compound & theory & remark & work of separation (WoS) [J/m²] \\
\hline
CuAlS2(101) with a PbI2(0001) [4H polytype] overlayer & ML-r2SCAN+rVV10 & this method failed a lab check & 0.2 \\
SrBiO3(10-1) with a Tl(0001) overlayer & ML-r2SCAN+rVV10 & this method failed a lab check & 1.2 \\
HfSe3(001) with a Ca(100) overlayer & ML-r2SCAN+rVV10 & this method failed a lab check & 2.4 \\
MgF2(110) with a Pt3Ge2(100) overlayer & ML-r2SCAN+rVV10 & this method failed a lab check & 0.5 \\